Provenance: each value below was estimated by a machine-learned model emulating the named method, and none was calculated or measured. Some random noise has been added.

System: Be(0001) in contact with YB$_{2}$(10$\bar{1}$1) (aluminium diboride structure) across an interface containing 1/4 ML of C (remark: this method has passed no lab check, and failed one on pairs that react); functional: estimated r2SCAN+rVV10; work of separation after relaxation: about 2.41 J/m².
What does estimated r2SCAN give for the interfacial work of separation of the interface between Fe(110) and ZnF$_{2}$(110) (rutile structure) containing P at a dose of 1.1e15 cm^-2 (remark: not checked against measurements)? 0.13 J/m².
When an interface holding 1.0e15 Cl atoms per square centimetre between Rh(111) and TiO$_{2}$(110) (rutile structure) (remark: not checked against measurements) is treated with estimated r2SCAN, the relaxed separation work (lower of the values for leaving the impurity on the film or on the substrate) is 0.0 J/m².
If you need the relaxed work of separation (cost per unit area of detaching the film, with the impurity on the more favourable face) for Ag(111) on Al-terminated Ti$_{2}$AlC(0001) (211 MAX structure) with Si at an areal density of 7.8 nm^-2 where the two meet (remark: not checked against measurements), estimated r2SCAN gives 1.63 J/m².
In this work, the relaxed separation work for In(101) on Ta-terminated TaB$_{2}$(0001) (aluminium diboride structure) with S at a coverage of 0.50 ML where the two meet (remark: this method has passed no lab check, and failed one on pairs that react) at the estimated r2SCAN+rVV10 level is 1.2 J/m².
